Surrogate-model predictions (not calculations).

ML-r2SCAN+rVV10 run on C16H11FO4(001) in P-1, from the bulk band edges finished: IP = 5.54 eV
ML-r2SCAN+rVV10 run on ZnSc2SnSb4 (zinc scandium tin antimonide) in I-42m, (102) surface plane, from the bulk band edges finished: IP = 4.78 eV
ML-HSE06 run on TaS4 (tantalum sulfide) in C2/c, (010) surface plane, from the bulk band edges finished: IP = 4.90 eV
ML-r2SCAN run on LiPO3NH3(10-14) in R3, from the bulk band edges finished: IP = 7.08 eV
ML-r2SCAN run on NaLa(NH2)4(010) in Cc, from the bulk band edges finished: IP = 4.36 eV
ML-HSE06 run on HfVO4 (hafnium vanadium oxide) in I4/m, (310) surface plane, from the bulk band edges finished: IP = 7.04 eV
ML-HSE06 run on C8H10BaN2O7 in C2/c, (110) surface, from the bulk band edges finished: IP = 6.69 eV
ML-HSE06 run on Sr2Mg3S5 (strontium magnesium sulfide) in R-3m, (10-10) surface plane, from the bulk band edges finished: IP = 5.40 eV
ML-r2SCAN run on ZnAl10O16 (zinc aluminum oxide) in R3m, (11-20) surface plane, from the bulk band edges finished: IP = 7.32 eV
ML-HSE06 run on CsTaAs2 (cesium tantalum arsenide) in I-42d, (110) surface plane, from the bulk band edges finished: IP = 3.88 eV
ML-HSE06 run on C11H17NO(10-2) in C2, from the bulk band edges finished: IP = 5.85 eV
ML-r2SCAN run on BaCN2(201) in C2/m, from the bulk band edges finished: IP = 4.42 eV